Machine-learning estimates, not calculations

{"formula": "YPt2(110) (Fd-3m)/Cu2ZnGeS4(110) (I-42m)", "xc": "estimated r²SCAN+rVV10", "remark": "this method failed a lab check: work of separation", "work of separation [J/m²]": 1.8}